ML estimates:

Q: What does ML-r2SCAN with HSE06 band edges give for Sc on Mg's site in Mg3N2 (space group Ia-3) (remark: further charges may be stable)?
A: The (+/0) CTL above the VBM is 2.7 eV.

Q: What does ML-DD-RSH-CAM give for Na_i in monoclinic NaO4VZn (space group #14) (remark: further charges may be stable)?
A: The (+/0) CTL above the VBM is 5.0 eV.

Q: What does ML-DD-RSH-CAM give for H_i in orthorhombic In2S5Ti (space group #62) (remark: further charges may be stable)?
A: The (+/0) CTL above the VBM is 1.6 eV.

Q: What does ML-r2SCAN with HSE06 band edges give for Ni_Ge in eulytite-type bismuth germanate (remark: further charges may be stable)?
A: The (+/0) CTL above the VBM is 0.7 eV.